Machine-learning estimates for possibly hypothetical materials

| compound | symmetry | functional | remark | result |
|---|---|---|---|---|
| Ga₀.₉₃₇₅In₀.₀₆₂₅P/MgS, pseudomorphic on AlAs₀.₆₈₇₅P₀.₃₁₂₅(001) | - | ML-HSE06 + spin-orbit coupling | this method failed a lab check | conduction band discontinuity ΔEc (positive if higher in MgS) 0.38 eV |
| SnKF₅ | C2/c, no. 15 | ML-r2SCAN | - | hole effective mass 15.2 m_e |